Estimates for ideal, clean interfaces

Formula, Theory, Remark, Work of separation [J m-2]
film of orthorhombic LaInO3(100) on tetragonal BaSrTi2O6(110) [perovskite (100)], ML-estimated r²SCAN+rVV10, -, 1.6
film of cubic BaSnO3(100) on orthorhombic ThS2(100), ML-estimated r²SCAN+rVV10, -, 1.4
film of cubic Na2S(111) on rhombohedral RbSmO2(10-14), ML-estimated r²SCAN+rVV10, -, 0.5
Pm-3m ScPd3(111) on P-3m1 ZrS2(0001), ML-estimated r²SCAN+rVV10, this method failed a lab check: work of separation, 1.4
Fd-3m MgCu2(111) on I222 Ag2BaSnSe4(010), ML-estimated r²SCAN+rVV10, this method failed a lab check: work of separation, 1.4
film of hexagonal Dy(10-10) on orthorhombic Ir2Si(001), ML-estimated r²SCAN+rVV10, -, 4.5
film of hcp Os(10-11) on hexagonal BeO(10-10), ML-estimated r²SCAN+rVV10, this method failed a lab check: work of separation, 1.5
film of wurtz-stannite Cu2ZnSiS4(110) on wurtz-stannite Cu2MgSiS4(110), ML-estimated r²SCAN+rVV10, -, 0.9
Ca(001) on NiGe(111) (MnP structure), ML-estimated r²SCAN+rVV10, "this method has passed no lab check, and failed one on pairs that react", 2.2
film of hexagonal FeSn(10-10) on hexagonal WSe2(0001), ML-estimated r²SCAN+rVV10, this method failed a lab check: work of separation, 0.4
film of cubic FeNi3(100) on orthorhombic Y3Ge5(011), ML-estimated r²SCAN+rVV10, -, 3.6
film of monoclinic LuTaO4(010) on antifluorite Na2O(111), ML-estimated r²SCAN+rVV10, -, 0.6
film of cubic LaRu2(100) on cubic BaNbO3(100), ML-estimated r²SCAN+rVV10, -, 2.2
film of trigonal Ti6O(0001) on trigonal La2O3(0001), ML-estimated r²SCAN+rVV10, this method failed a lab check: work of separation, 2.3
film of trigonal ZrTe2(0001) on trigonal CdAs2O6(10-10), ML-estimated r²SCAN+rVV10, this method failed a lab check: work of separation, 0.4
film of β-TeO3(10-11) on orthorhombic AlGaN2(010) [wurtzite (10-10)], ML-estimated r²SCAN+rVV10, -, 1.9
film of tetragonal NbAs(001) on C15 HfMo2(100), ML-estimated r²SCAN+rVV10, -, 5
Fm-3m Co(100) on R-3m Ti5Al2C3(0001), ML-estimated r²SCAN+rVV10, -, 4.8
film of monoclinic Sr2Ru3O10(10-1) on spinel Co3O4(100), ML-estimated r²SCAN+rVV10, this method failed a lab check: work of separation, 2.3
film of tetragonal Nb3B2(110) on trigonal HfS2(0001), ML-estimated r²SCAN+rVV10, this method failed a lab check: work of separation, 2.1
film of hexagonal PtSn(10-11) on hexagonal Tm(10-11), ML-estimated r²SCAN+rVV10, -, 4
I-42d CuInS2(110) on Imma Ca3GeO(121), ML-estimated r²SCAN+rVV10, -, 1.5
film of cubic YH2(111) on cubic GaSb(100), ML-estimated r²SCAN+rVV10, this method failed a lab check: work of separation, 1.3
film of orthorhombic Pb3O4(100) on half-Heusler LiZnP(110), ML-estimated r²SCAN+rVV10, -, 1.5